Surrogate-model predictions for real and hypothetical materials.

ML-r2SCAN predicts that Sr4Ga3Fe2 in C2/m has a daylight through a 10 nm film of 35 %. ML-r2SCAN predicts that Ga8 Hf1 Ta1 in Pmma has a daylight through a 10 nm film of 12 %.